Task: estimate the ML-r²SCAN result for amorphous Ta<sub>0.75</sub>B<sub>0.25</sub> (remark: a learned potential made the glass).
Answer: formation energy -0.13 eV/atom

Q: What does ML-r2SCAN+rVV10 give for amorphous Si<sub>0.04</sub>As<sub>0.18</sub>Te<sub>0.78</sub> (remark: a learned potential made the glass)?
A: The formation energy is 0.12 eV/atom.

Task: estimate the ML-r2SCAN+rVV10 result for amorphous AlSiO<sub>x</sub>N<sub>y</sub> (Al:Si = 52:48, O:N = 82:18) (remark: a learned potential made the glass).
Answer: formation energy -2.68 eV/atom

Q: What does ML-r2SCAN+rVV10 give for amorphous Ga<sub>0.46</sub>Sn<sub>0.14</sub>Se<sub>0.4</sub> (remark: a learned potential made the glass)?
A: The formation energy is -0.35 eV/atom.

Q: What does ML-r²SCAN give for amorphous Fe<sub>0.68</sub>Ti<sub>0.32</sub> (remark: a learned potential made the glass)?
A: The formation energy is 0.01 eV/atom.

Task: estimate the ML-r2SCAN+rVV10 result for amorphous SiAlO<sub>x</sub>N<sub>y</sub> (Si:Al = 96:4, O:N = 62:38) (remark: a learned potential made the glass).
Answer: formation energy -2.13 eV/atom

Q: What does ML-r2SCAN+rVV10 give for amorphous Si51Al19N18Hf12 oxide (remark: a learned potential made the glass)?
A: The formation energy is -2.90 eV/atom.

Task: estimate the ML-r2SCAN+rVV10 result for amorphous Zn<sub>0.79</sub>In<sub>0.1</sub>Ga<sub>0.11</sub>O<sub>1.1</sub> (remark: a learned potential made the glass).
Answer: formation energy -1.62 eV/atom